These notes report only estimates from a machine-learned model of what the named methods would give, not calculations or measurements. Some random noise has been added.

What does surrogate r2SCAN give for the segregation energy (dopant energy at the best interface site minus that inside the semiconductor) of Mn at an interstitial site at the Sc3RuC4 (relaxed from COD 4302610)/Si(110) interface (remark: an idealized interface)? -1.4 eV.
Next is As substituting for S directly beside an added Cr atom on top of the layer in monolayer MoS2, where surrogate HSE06 puts the neutral-state binding energy at about 1.8 eV.
Here the complex binding energy (sum of the two neutral formation energies minus that of the neutral pair) for Mg on the Ge sublattice and an extra Nb atom between lattice sites in adjacent positions in the germanium lattice is given by surrogate HSE06 as 1.9 eV.
In this work, the pair dissociation energy (energy needed to split the neutral pair into isolated neutral defects) for a pair of adjacent defects in Si comprising Pd at an interstitial site and an interstitial W atom at the surrogate HSE06 level is 1.1 eV.
Surrogate r2SCAN segregation energy (final minus initial energy as the dopant leaves the semiconductor interior for the best interface site) for a single Mg atom replacing Si located at the Si(111)/Pt boundary (remark: an idealized interface): -4.7 eV.
For the 1NN complex of an empty P lattice site with Cl substituting for P in GaP (F-43m), surrogate HSE06 gives the neutral-pair binding energy as 1.7 eV.
For Sb at a site normally held by Si and the Hf_Si substitutional defect on neighbouring sites in SiGe (remark: all defects neutral), we find the surrogate HSE06 defect-defect binding energy to be 0.3 eV.
Going by surrogate r2SCAN, the dopant segregation energy for Be on the Si sublattice at the boundary between Si(110) and a film of PdSn3 (relaxed from COD 1536193) (remark: an idealized interface) should be -1.34 eV.
Result for the 1NN complex of one Mn atom in an interstitial position with a single Nb interstitial in zinc-blende GaAs, surrogate HSE06 level, neutral complex binding energy: about 1.9 eV.
The entry for Si on the O sublattice immediately neighbouring substitutional Sn on the Sc site in bixbyite Sc2O3 records the surrogate HSE06 pair dissociation energy (energy needed to split the neutral pair into isolated neutral defects) as 3.5 eV.
